{"formula": "ordered Mg0.25Cd0.25Zn0.5S", "sg": "I-42m", "case": "Cd monovacancy (VCd), in the growth environment that most promotes this defect", "xc": "ML-r²SCAN+rVV10 with HSE06 band edges", "remark": "further charges may be stable", "defect formation energy with EF halfway between the VBM and CBM [eV]": 1.82}
{"formula": "Fe2Mn6MgCa3O16", "sg": "P1", "case": "Fe monovacancy (VFe), in the growth environment that most promotes this defect", "xc": "ML-r²SCAN with HSE06 band edges", "remark": "further charges may be stable", "defect formation energy with EF halfway between the VBM and CBM [eV]": 1.23}
{"formula": "BaCdSe2", "sg": "Pmc21", "case": "Se vacancy, in the growth that favours it most", "xc": "ML-r²SCAN+rVV10 with HSE06 band edges", "remark": "further charges may be stable", "defect formation energy with EF halfway between the VBM and CBM [eV]": 0.99}
{"formula": "Ag3SbS4", "sg": "Pmn21", "case": "H interstitial defect (H_{i})", "xc": "an ML model of the study of a defect (r²SCAN, against HSE06's band edges)", "remark": "further charges may be stable", "E_form (mid-gap Fermi level, growth conditions favoring the defect) [eV]": 0.96}
{"formula": "BaTe3", "sg": "P-421m", "case": "F on Te's site, in the growth that favours it most", "xc": "ML-r²SCAN+rVV10 with HSE06 band edges", "remark": "further charges may be stable", "defect formation energy with EF halfway between the VBM and CBM [eV]": 1.47}
{"formula": "InMg2AgS4", "sg": "P-1", "case": "Ag monovacancy (VAg), in the growth environment that most promotes this defect", "xc": "ML-r²SCAN with HSE06 band edges", "remark": "further charges may be stable", "defect formation energy with EF halfway between the VBM and CBM [eV]": 0.58}
{"formula": "zinc blende MgTe", "case": "substitutional Mn on the Te site (MnTe), in the growth environment that most promotes this defect", "xc": "ML-r²SCAN+rVV10 with HSE06 band edges", "remark": "further charges may be stable", "defect formation energy with EF halfway between the VBM and CBM [eV]": 2.76}
{"formula": "LiSnB6", "sg": "Cmce", "case": "Hg on Sn's site", "xc": "an ML model of the study of a defect (r²SCAN, against HSE06's band edges)", "remark": "further charges may be stable", "E_form (mid-gap Fermi level, growth conditions favoring the defect) [eV]": 1.45}
{"formula": "Ca3Si2O7", "sg": "P21/c", "case": "Cr interstitial defect (Cr_{i})", "xc": "an ML model of the study of a defect (r²SCAN, against HSE06's band edges)", "remark": "further charges may be stable", "E_form (mid-gap Fermi level, growth conditions favoring the defect) [eV]": 2.14}
{"formula": "CuYSe2", "sg": "C2/m", "case": "substitutional Ni on the Cu site (NiCu), in the growth environment that most promotes this defect", "xc": "ML-r²SCAN with HSE06 band edges", "remark": "further charges may be stable", "defect formation energy with EF halfway between the VBM and CBM [eV]": 0.67}
{"formula": "Lu2O3", "sg": "C2/m", "case": "interstitial O (O_{i}), in the growth environment that most promotes this defect", "xc": "ML-r²SCAN with HSE06 band edges", "remark": "further charges may be stable", "defect formation energy with EF halfway between the VBM and CBM [eV]": 0.79}
{"formula": "FrCsNa14Pb3O14", "sg": "P21", "case": "Na on Cs's site, in the growth that favours it most", "xc": "ML-r²SCAN with HSE06 band edges", "remark": "further charges may be stable", "defect formation energy with EF halfway between the VBM and CBM [eV]": 0.29}
{"formula": "BaZn(BO3)F", "sg": "P-6", "case": "Li on Zn's site, in the growth that favours it most", "xc": "ML-r²SCAN with HSE06 band edges", "remark": "further charges may be stable", "defect formation energy with EF halfway between the VBM and CBM [eV]": 0.28}
{"formula": "CaSe", "sg": "Fm-3m", "case": "H interstitial defect (H_{i}), in the growth environment that most promotes this defect", "xc": "ML-r²SCAN+rVV10 with HSE06 band edges", "remark": "further charges may be stable", "defect formation energy with EF halfway between the VBM and CBM [eV]": 2.24}
{"formula": "HgBeSe2", "sg": "Pna21", "case": "Sr on Be's site, in the growth that favours it most", "xc": "ML-r²SCAN with HSE06 band edges", "remark": "further charges may be stable", "defect formation energy with EF halfway between the VBM and CBM [eV]": 1.77}
{"formula": "MgCO3", "sg": "R-3c", "case": "Cl on O's site, in the growth that favours it most", "xc": "ML-r²SCAN with HSE06 band edges", "remark": "further charges may be stable", "defect formation energy with EF halfway between the VBM and CBM [eV]": 3.70}
{"formula": "AgMg3GaTe5", "sg": "P1", "case": "Mg on Ga's site, in the growth that favours it most", "xc": "ML-r²SCAN with HSE06 band edges", "remark": "further charges may be stable", "defect formation energy with EF halfway between the VBM and CBM [eV]": 0.12}
{"formula": "Al2CuNaTe4", "sg": "C2/m", "case": "Al on the Na site (AlNa), in the growth environment that most promotes this defect", "xc": "ML-r²SCAN+rVV10 with HSE06 band edges", "remark": "further charges may be stable", "defect formation energy with EF halfway between the VBM and CBM [eV]": 2.00}
{"formula": "InAgSe2", "sg": "I-42d", "case": "substitutional Mg on the In site (MgIn), in the growth environment that most promotes this defect", "xc": "ML-r²SCAN+rVV10 with HSE06 band edges", "remark": "further charges may be stable", "defect formation energy with EF halfway between the VBM and CBM [eV]": 0.48}
{"formula": "Ga2CaSe4", "sg": "Fddd", "case": "Ca on the Ga site (CaGa), in the growth environment that most promotes this defect", "xc": "ML-r²SCAN with HSE06 band edges", "remark": "further charges may be stable", "defect formation energy with EF halfway between the VBM and CBM [eV]": 1.20}
{"formula": "Cu2InAlS4", "sg": "I-42m", "case": "P on S's site, in the growth that favours it most", "xc": "ML-r²SCAN with HSE06 band edges", "remark": "further charges may be stable", "defect formation energy with EF halfway between the VBM and CBM [eV]": 0.97}
{"formula": "CdSiAs2", "sg": "I-42d", "case": "Al on Si's site, in the growth that favours it most", "xc": "ML-r²SCAN with HSE06 band edges", "remark": "further charges may be stable", "defect formation energy with EF halfway between the VBM and CBM [eV]": 0.00}
{"formula": "C7H5FO3", "sg": "P21/c", "case": "B on C's site, in the growth that favours it most", "xc": "ML-r²SCAN+rVV10 with HSE06 band edges", "remark": "further charges may be stable", "defect formation energy with EF halfway between the VBM and CBM [eV]": 2.60}
{"formula": "YBiO3", "sg": "R3c", "case": "O monovacancy (VO), in the growth environment that most promotes this defect", "xc": "ML-r²SCAN with HSE06 band edges", "remark": "further charges may be stable", "defect formation energy with EF halfway between the VBM and CBM [eV]": 1.80}